These calculated values have been blurred a little, so none is exact.

Question: For substitutional Te on the P site at the In₀.₅Al₀.₅P/In₀.₅Ga₀.₅P(001) interface (incorporated dose: 1.55x10^14 at/cm2), what is the segregation energy (from the interior of In0.5Ga0.5P) in approximate DFT-r2SCAN? Answer: about 0.0 eV.
The approximate DFT-HSE06 prediction for the segregation energy (from the interior of Ge) of Bi substituting for Ge or Si at the interface of Ge grown on Si₀.₂₅Ge₀.₇₅(001) (incorporated dose: 1.59x10^14 at/cm2) (remark: the alloy is an ordered stand-in) is about 0.0 eV.
We consider interstitial Li at the Ge/Si(111) interface (incorporated dose: 1.95x10^14 at/cm2), for which the approximate DFT-HSE06 segregation energy (from the interior of Ge) is -0.06 eV.
In this work, the transition level above valence band (+1/0) for boron on the gallium site next to iron on the gallium site (B_{Ga}–Fe_{Ga}) in α-GaN at the approximate DFT-r2SCAN level is -0.09 eV.
Approximate HSE06+SOC | Sb for Si in plane 4 (site 1, with 4 Si as neighbours) at a contact of amorphous Pt0.50Si0.50 on Si, sample 3 | segregation energy from the bulk | -0.9 eV
In the approximate DFT-HSE06 description of carbon on the arsenic site next to interstitial lithium (C_{As}–Liᵢ) in zinc-blende GaAs, the binding energy (positive if they attract) (between neutral defects) is about 1.43 eV.
Going by approximate DFT-HSE06, the migration barrier (within the (0 0 1) plane) for gold diffusing interstitially in BN (#194, hexagonal, 1- charge state) should be about 0.41 eV.
Approximate HSE06 (VASP, unrelaxed, spin orbit: False) puts the shift of the electron barrier for a-Ti₀.₅₀(Si,Ge)0.50/Si₀.₅Ge₀.₅ (contact sample 6, dopant: Sb on Ge, plane 4, site 3, NN: 1 Ge, 3 Si) at about -0.8 eV.
